A fitted model's guesses (not calculations)

crystal  space group  case  theory  result
SrFeSi2O6  P21/c  -  ML-r2SCAN+U  hole effective mass 34 m₀
Rh5Ge2Zn  I4/mcm  (112) surface  ML-r2SCAN  work function Φ 4.6 eV